Estimates, from a fitted model

# ML-estimated band-gap energy [eV]
Ag₂SiS₃ 2.77
Ca₂ScGaTe₅ 0.99
Tl₆V₂Hg₉O₁₇ 2.37
Pt₀.₉₉Fe₀.₀₁O 0.99
Si0.068Ge0.916Tl0.0008Sn0.0152 0.69
Ba₂Sr₀.₀₅Si₃Pb₀.₉₅O₉ 4.60
YZnO₃ 3.93
EuAlBr₄ 3.26